junction between β-Al$_{1.5}$In$_{0.5}$O$_{3}$ and β-Sc$_{2}$O$_{3}$, coherently strained to (001)-oriented β-Al$_{0.25}$Ga$_{1.75}$O$_{3}$ | an ML model of a dielectric-dependent hybrid with spin–orbit coupling (remark: this method failed a lab check) | conduction band discontinuity ΔE$_{c}$ (positive if higher in the second layer): 0.5 eV
junction between PbHfO$_{3}$ and KNb$_{0.25}$Sb$_{0.75}$O$_{3}$, coherently strained to (001)-oriented SrZr$_{0.25}$Sn$_{0.75}$O$_{3}$ | an ML model of a dielectric-dependent hybrid with spin–orbit coupling (remark: this method failed a lab check) | conduction band discontinuity ΔE$_{c}$ (positive if higher in the second layer): -1.9 eV
junction between La$_{0.5}$Bi$_{0.5}$ScO$_{3}$ and Ba$_{0.5}$Sr$_{0.5}$TiO$_{3}$, coherently strained to (001)-oriented CaTiO$_{3}$ | an ML model of a dielectric-dependent hybrid with spin–orbit coupling (remark: this method failed a lab check) | conduction band discontinuity ΔE$_{c}$ (positive if higher in the second layer): -1.2 eV
PbHfO3/BaTiO3 on LaInO3(001) | an ML model of a dielectric-dependent hybrid with spin–orbit coupling (remark: this method failed a lab check) | conduction band discontinuity ΔE$_{c}$ (positive if higher in the second layer): -0.8 eV
junction between LaScO$_{3}$ and Sr$_{0.5}$Ca$_{0.5}$Hf$_{0.25}$Sn$_{0.75}$O$_{3}$, coherently strained to (001)-oriented KTa$_{0.25}$Nb$_{0.75}$O$_{3}$ | an ML model of a dielectric-dependent hybrid with spin–orbit coupling (remark: this method failed a lab check) | conduction band discontinuity ΔE$_{c}$ (positive if higher in the second layer): -1.4 eV
junction between La$_{0.5}$Y$_{0.5}$LuO$_{3}$ and Sr$_{0.5}$Pb$_{0.5}$ZrO$_{3}$, coherently strained to (001)-oriented La$_{0.5}$Bi$_{0.5}$In$_{0.5}$Lu$_{0.5}$O$_{3}$ | an ML model of a dielectric-dependent hybrid with spin–orbit coupling (remark: this method failed a lab check) | conduction band discontinuity ΔE$_{c}$ (positive if higher in the second layer): -1.8 eV
KTa0.25Nb0.75O3/SrSn0.5Ti0.5O3 on SrTiO3(001) | an ML model of a dielectric-dependent hybrid with spin–orbit coupling (remark: this method failed a lab check) | conduction band discontinuity ΔE$_{c}$ (positive if higher in the second layer): 2.0 eV
junction between LaInO$_{3}$ and PbSnO$_{3}$, coherently strained to (001)-oriented SrTiO$_{3}$ | an ML model of a dielectric-dependent hybrid with spin–orbit coupling (remark: this method failed a lab check) | conduction band discontinuity ΔE$_{c}$ (positive if higher in the second layer): -1.5 eV
junction between KTa$_{0.75}$Nb$_{0.25}$O$_{3}$ and Sr$_{0.5}$Pb$_{0.5}$Sn$_{0.5}$Ti$_{0.5}$O$_{3}$, coherently strained to (001)-oriented AgNbO$_{3}$ | an ML model of a dielectric-dependent hybrid with spin–orbit coupling (remark: this method failed a lab check) | conduction band discontinuity ΔE$_{c}$ (positive if higher in the second layer): 1.3 eV
junction between LaInO$_{3}$ and KNbO$_{3}$, coherently strained to (001)-oriented Ba$_{0.5}$Pb$_{0.5}$Hf$_{0.75}$Sn$_{0.25}$O$_{3}$ | an ML model of a dielectric-dependent hybrid with spin–orbit coupling (remark: this method failed a lab check) | conduction band discontinuity ΔE$_{c}$ (positive if higher in the second layer): -1.9 eV
CaTiO3/KNbO3 on BiScO3(001) | an ML model of a dielectric-dependent hybrid with spin–orbit coupling (remark: this method failed a lab check) | conduction band discontinuity ΔE$_{c}$ (positive if higher in the second layer): -0.8 eV
PbTiO3/YLuO3 on BiLuO3(001) | an ML model of a dielectric-dependent hybrid with spin–orbit coupling (remark: this method failed a lab check) | conduction band discontinuity ΔE$_{c}$ (positive if higher in the second layer): 3.3 eV
junction between LaSc$_{0.5}$Lu$_{0.5}$O$_{3}$ and SrZr$_{0.5}$Hf$_{0.5}$O$_{3}$, coherently strained to (001)-oriented NdScO$_{3}$ | an ML model of a dielectric-dependent hybrid with spin–orbit coupling (remark: this method failed a lab check) | conduction band discontinuity ΔE$_{c}$ (positive if higher in the second layer): -1.0 eV
junction between LaInO$_{3}$ and AgNbO$_{3}$, coherently strained to (001)-oriented SrTiO$_{3}$ | an ML model of a dielectric-dependent hybrid with spin–orbit coupling (remark: this method failed a lab check) | conduction band discontinuity ΔE$_{c}$ (positive if higher in the second layer): -2.2 eV
junction between BaHf$_{0.75}$Ge$_{0.25}$O$_{3}$ and BaSnO$_{3}$, coherently strained to (001)-oriented La$_{0.5}$Bi$_{0.5}$InO$_{3}$ | an ML model of a dielectric-dependent hybrid with spin–orbit coupling (remark: this method failed a lab check) | conduction band discontinuity ΔE$_{c}$ (positive if higher in the second layer): -3.0 eV
junction between β-Al$_{0.25}$In$_{0.25}$Ga$_{1.5}$O$_{3}$ and β-Al$_{1.25}$In$_{0.5}$Ga$_{0.25}$O$_{3}$, coherently strained to ($\bar{2}$01)-oriented β-Al$_{0.75}$In$_{0.5}$Ga$_{0.75}$O$_{3}$ | an ML model of a dielectric-dependent hybrid with spin–orbit coupling (remark: this method failed a lab check) | conduction band discontinuity ΔE$_{c}$ (positive if higher in the second layer): 0.6 eV
junction between Ca$_{0.5}$Pb$_{0.5}$ZrO$_{3}$ and PbZr$_{0.75}$Hf$_{0.25}$O$_{3}$, coherently strained to (001)-oriented Ba$_{0.5}$Sr$_{0.5}$Zr$_{0.25}$Ge$_{0.75}$O$_{3}$ | an ML model of a dielectric-dependent hybrid with spin–orbit coupling (remark: this method failed a lab check) | conduction band discontinuity ΔE$_{c}$ (positive if higher in the second layer): -1.5 eV
junction between PbHfO$_{3}$ and CaSnO$_{3}$, coherently strained to (001)-oriented CaHfO$_{3}$ | an ML model of a dielectric-dependent hybrid with spin–orbit coupling (remark: this method failed a lab check) | conduction band discontinuity ΔE$_{c}$ (positive if higher in the second layer): 0.0 eV
junction between LaAl$_{0.75}$Sc$_{0.25}$O$_{3}$ and CaSnO$_{3}$, coherently strained to (001)-oriented LaAl$_{0.75}$Ga$_{0.25}$O$_{3}$ | an ML model of a dielectric-dependent hybrid with spin–orbit coupling (remark: this method failed a lab check) | conduction band discontinuity ΔE$_{c}$ (positive if higher in the second layer): -1.3 eV
junction between β-Al$_{1.5}$In$_{0.5}$O$_{3}$ and β-Al$_{0.5}$Ga$_{1.5}$O$_{3}$, coherently strained to (010)-oriented β-Al$_{1.5}$In$_{0.5}$O$_{3}$ | an ML model of a dielectric-dependent hybrid with spin–orbit coupling (remark: this method failed a lab check) | conduction band discontinuity ΔE$_{c}$ (positive if higher in the second layer): -0.3 eV
junction between Ba$_{0.5}$Sr$_{0.5}$Zr$_{0.25}$Ge$_{0.75}$O$_{3}$ and Na$_{0.5}$Ag$_{0.5}$TaO$_{3}$, coherently strained to (001)-oriented AgTaO$_{3}$ | an ML model of a dielectric-dependent hybrid with spin–orbit coupling (remark: this method failed a lab check) | conduction band discontinuity ΔE$_{c}$ (positive if higher in the second layer): -0.4 eV
junction between β-AlGaO$_{3}$ and β-AlIn$_{0.25}$Ga$_{0.75}$O$_{3}$, coherently strained to (001)-oriented β-Al$_{1.5}$In$_{0.25}$Ga$_{0.25}$O$_{3}$ | an ML model of a dielectric-dependent hybrid with spin–orbit coupling (remark: this method failed a lab check) | conduction band discontinuity ΔE$_{c}$ (positive if higher in the second layer): -0.4 eV
SrZrO3/Ba0.5Sr0.5ZrO3 on BaSnO3(001) | an ML model of a dielectric-dependent hybrid with spin–orbit coupling (remark: this method failed a lab check) | conduction band discontinuity ΔE$_{c}$ (positive if higher in the second layer): -0.3 eV
junction between Sr$_{0.5}$Pb$_{0.5}$Sn$_{0.5}$Ti$_{0.5}$O$_{3}$ and SrZr$_{0.25}$Sn$_{0.75}$O$_{3}$, coherently strained to (001)-oriented SrTiO$_{3}$ | an ML model of a dielectric-dependent hybrid with spin–orbit coupling (remark: this method failed a lab check) | conduction band discontinuity ΔE$_{c}$ (positive if higher in the second layer): 0.6 eV
Ba0.5Sr0.5Zr0.5Ti0.5O3/LaScO3 on PbSnO3(001) | an ML model of a dielectric-dependent hybrid with spin–orbit coupling (remark: this method failed a lab check) | conduction band discontinuity ΔE$_{c}$ (positive if higher in the second layer): 1.9 eV
junction between YInO$_{3}$ and LaScO$_{3}$, coherently strained to (001)-oriented SrZrO$_{3}$ | an ML model of a dielectric-dependent hybrid with spin–orbit coupling (remark: this method failed a lab check) | conduction band discontinuity ΔE$_{c}$ (positive if higher in the second layer): 1.3 eV
junction between KTa$_{0.25}$Nb$_{0.75}$O$_{3}$ and PbZr$_{0.25}$Sn$_{0.75}$O$_{3}$, coherently strained to (001)-oriented PbHfO$_{3}$ | an ML model of a dielectric-dependent hybrid with spin–orbit coupling (remark: this method failed a lab check) | conduction band discontinuity ΔE$_{c}$ (positive if higher in the second layer): 1.0 eV
junction between AgNb$_{0.75}$Sb$_{0.25}$O$_{3}$ and ZnTiO$_{3}$, coherently strained to (001)-oriented SrTiO$_{3}$ | an ML model of a dielectric-dependent hybrid with spin–orbit coupling (remark: this method failed a lab check) | conduction band discontinuity ΔE$_{c}$ (positive if higher in the second layer): 1.1 eV
NaTaO3/LaScO3 on La0.5Bi0.5AlO3(001) | an ML model of a dielectric-dependent hybrid with spin–orbit coupling (remark: this method failed a lab check) | conduction band discontinuity ΔE$_{c}$ (positive if higher in the second layer): 2.2 eV
junction between Ba$_{0.5}$Sr$_{0.5}$Zr$_{0.75}$Hf$_{0.25}$O$_{3}$ and Ba$_{0.5}$Ca$_{0.5}$Zr$_{0.75}$Ge$_{0.25}$O$_{3}$, coherently strained to (001)-oriented PbSnO$_{3}$ | an ML model of a dielectric-dependent hybrid with spin–orbit coupling (remark: this method failed a lab check) | conduction band discontinuity ΔE$_{c}$ (positive if higher in the second layer): 0.2 eV
junction between SrZr$_{0.5}$Ti$_{0.5}$O$_{3}$ and LaGa$_{0.5}$Sc$_{0.5}$O$_{3}$, coherently strained to (001)-oriented LaGaO$_{3}$ | an ML model of a dielectric-dependent hybrid with spin–orbit coupling (remark: this method failed a lab check) | conduction band discontinuity ΔE$_{c}$ (positive if higher in the second layer): 2.1 eV
KNb0.75Sb0.25O3/LaScO3 on KTaO3(001) | an ML model of a dielectric-dependent hybrid with spin–orbit coupling (remark: this method failed a lab check) | conduction band discontinuity ΔE$_{c}$ (positive if higher in the second layer): 3.2 eV